Surrogate-model predictions

NiAl(110)/4H-type SiC(101̄0) interface by ML-predicted r²SCAN+rVV10 (remark: this method failed its lab check) → work of separation 2.6 J/m²
antifluorite Rh₂P(110) on a cubic SrHg(111) substrate by ML-predicted r²SCAN+rVV10 → work of separation 2.1 J/m²
tetragonal TaTe₄(110) on an α-W(110) substrate by ML-predicted r²SCAN+rVV10 → work of separation 2 J/m²
orthorhombic ScSi(111) on an orthorhombic Ir₂Si(001) substrate by ML-predicted r²SCAN+rVV10 → work of separation 4 J/m²
rhombohedral HgIn(112̄0) on a fcc Pd(111) substrate by ML-predicted r²SCAN+rVV10 → work of separation 2.9 J/m²
cubic Laves phase PrPt₂(111) on a fluorite-type NiSi₂(111) substrate by ML-predicted r²SCAN+rVV10 → work of separation 3.1 J/m²
rhombohedral Ge₄As₂Te₇(0001) on a hexagonal CaAgP(101̄0) substrate by ML-predicted r²SCAN+rVV10 → work of separation 0.9 J/m²
cubic SrHg(110) on a hexagonal GaN(112̄0) substrate by ML-predicted r²SCAN+rVV10 (remark: this method failed a lab check: work of separation) → work of separation 1.4 J/m²
orthorhombic SrSn(001) on a cubic K₂Se(111) substrate by ML-predicted r²SCAN+rVV10 (remark: this method failed a lab check: work of separation) → work of separation 0.4 J/m²
Cu(001)/VSi₂(112̄1) interface by ML-predicted r²SCAN+rVV10 (remark: this method has passed no lab check, and failed one on pairs that react) → work of separation 3.1 J/m²
L12 NbIr₃(100) on a tetragonal Sr₄P₂O(001) substrate by ML-predicted r²SCAN+rVV10 (remark: this method failed a lab check: work of separation) → work of separation 2 J/m²
R-3m PtCoO2(0001) on I4/mmm RbAgO(110) by ML-predicted r²SCAN+rVV10 (remark: this method failed a lab check: work of separation) → work of separation 1.6 J/m²
Pnma Ca3SiO(100) on Fm-3m K2PdCl6(110) by ML-predicted r²SCAN+rVV10 → work of separation 2.1 J/m²
TiSi₂(010) [Cmcm] on a tetragonal InBi(001) substrate by ML-predicted r²SCAN+rVV10 → work of separation 1.2 J/m²
I4/mcm W5Si3(110) on R-3m HgIn(01-12) by ML-predicted r²SCAN+rVV10 → work of separation 2.3 J/m²
hexagonal PdTe(101̄0) on a TiO₂(100) [P4₂/mnm] substrate by ML-predicted r²SCAN+rVV10 (remark: this method failed a lab check: work of separation) → work of separation 0.2 J/m²